# Values estimated by a neural network for known or invented materials (not simulated directly)

Within ML-DFT-r2SCAN, the amorphous SiO₂/HfO₂ interface modified by an oxide layer of 75 at.% W and 25 at.% Ca on a cation basis (remark: a learned potential made the glass; this method failed a lab check; the HfO2 is largely crystalline) is found to have a threshold voltage shift of -0.37 V.